Estimates from a network trained on simulations for real and hypothetical materials

* PtSn2 on InGaP2(001): ML-r2SCAN with HSE06 band edges (remark: this method failed a lab check) electron injection barrier 0.98 eV
* YGa₆/AlGaN₂(0001) interface: ML-r2SCAN with HSE06 band edges (remark: this method failed a lab check) electron injection barrier 1.56 eV
* CuTe/Cd₂SeTe(001) interface: ML-r2SCAN with HSE06 band edges (remark: this method failed a lab check) electron injection barrier 0.30 eV
* TiGa₃/InGaP₂(110) interface: ML-r2SCAN with HSE06 band edges (remark: this method failed a lab check) electron injection barrier 0.79 eV
* HfGe/H-terminated diamond(111) interface: ML-r2SCAN with HSE06 band edges (remark: this method failed a lab check) electron injection barrier 4.66 eV
* TaC on 6H-SiC(0001): ML-r2SCAN with HSE06 band edges (remark: this method failed a lab check) electron injection barrier 0.05 eV
* ZrRu/3C-SiC(110) interface: ML-r2SCAN with HSE06 band edges (remark: this method failed a lab check) electron injection barrier 0.47 eV
* Ni₃Sn₄/H-terminated diamond(001) interface: ML-r2SCAN with HSE06 band edges (remark: this method failed a lab check) electron injection barrier 4.91 eV
* TiGa₃/Ga₂AsP(001) interface: ML-r2SCAN with HSE06 band edges (remark: this method failed a lab check) electron injection barrier 1.01 eV
* HfIr₃/c-BN(001) interface: ML-r2SCAN with HSE06 band edges (remark: this method failed a lab check) electron injection barrier 3.63 eV
* LaRu₂/AlN(101̄0) interface: ML-r2SCAN with HSE06 band edges (remark: this method failed a lab check) electron injection barrier 2.94 eV
* Pt2Si on β-Ga2O3(001): ML-r2SCAN with HSE06 band edges (remark: this method failed a lab check) electron injection barrier 0.56 eV
* LaRh₂/6H-SiC(0001̄) interface: ML-r2SCAN with HSE06 band edges (remark: this method failed a lab check) electron injection barrier 1.09 eV
* CaAl₂/Ga₂AsSb(001) interface: ML-r2SCAN with HSE06 band edges (remark: this method failed a lab check) electron injection barrier -0.15 eV
* ZrNi3 on 3C-SiC(001): ML-r2SCAN with HSE06 band edges (remark: this method failed a lab check) electron injection barrier 0.61 eV
* V₃Ir/InAlAs₂(110) interface: ML-r2SCAN with HSE06 band edges (remark: this method failed a lab check) electron injection barrier 0.51 eV
* ScCu₂Ga/InGaP₂(001) interface: ML-r2SCAN with HSE06 band edges (remark: this method failed a lab check) electron injection barrier 0.54 eV
* RhSn₂/c-BN(001) interface: ML-r2SCAN with HSE06 band edges (remark: this method failed a lab check) electron injection barrier 3.41 eV
* V3B2 on Si(111), with segregated Pt: ML-r2SCAN with HSE06 band edges (remark: this method failed a lab check) electron injection barrier 0.60 eV
* ZrRu on α-Ga2O3(11-20): ML-r2SCAN with HSE06 band edges (remark: this method failed a lab check) electron injection barrier 0.37 eV
* CuAl/diamond(110) interface: ML-r2SCAN with HSE06 band edges (remark: this method failed a lab check) electron injection barrier 4.40 eV
* Ti₃SiC₂/AlGaN₂(0001̄) interface: ML-r2SCAN with HSE06 band edges (remark: this method failed a lab check) electron injection barrier 1.30 eV
* Al/N-terminated diamond(111) interface: ML-r2SCAN with HSE06 band edges (remark: this method failed a lab check) electron injection barrier 1.43 eV
* PtBi/Si(111) interface, with Er segregated at the interface: ML-r2SCAN with HSE06 band edges (remark: this method failed a lab check; 4f levels left out) electron injection barrier 0.53 eV